{"formula": "crystalline CrC on amorphous HfO2 with 7 O/nm² between them", "xc": "ML-r2SCAN", "remark": "a learned potential made the glass", "unrelaxed work of separation [J m⁻²]": 2.83}
{"formula": "amorphous Se-La-S (38 at.% La and 23 at.% S, balance Se)", "xc": "ML-r2SCAN with HSE06's shift", "remark": "a learned potential made the glass; this method failed a lab check", "estimated Tauc band gap [eV]": 2.63}
{"formula": "monolayer PdSe2 on Os(0001)", "xc": "ML-r2SCAN+rVV10", "unrelaxed work of separation W_sep [J m⁻²]": 3.63}
{"formula": "junction between InₓGa₁₋ₓAs (x = 0.5625) and In₀.₈₁₂₅Ga₀.₁₈₇₅As₀.₀₆₂₅P₀.₉₃₇₅, (110) orientation, at the in-plane lattice constant of In₀.₁₂₅Ga₀.₈₇₅As", "xc": "ML-HSE06 with spin–orbit coupling", "remark": "this method failed a lab check", "conduction band discontinuity ΔEc (positive if higher in the second layer) [eV]": 0.30}
{"formula": "Ba₂SrWO₆(001)", "sg": "No. 87", "xc": "ML-r2SCAN+rVV10", "surface formation energy [J m⁻²]": 1.15}
{"formula": "MnNi₃Ir(010)", "sg": "No. 15", "xc": "ML-r2SCAN", "E_vac − EF [eV]": 4.62}
{"formula": "amorphous S-Si-Se (35 at.% Si and 22 at.% Se, balance S)", "xc": "ML-r2SCAN", "remark": "a learned potential made the glass", "ε(0)": 5.07}
{"formula": "La₂O₃(0001) covered by Ni(111)", "xc": "ML-r2SCAN+rVV10 with HSE06 band edges", "n-type Schottky barrier [eV]": 2.14}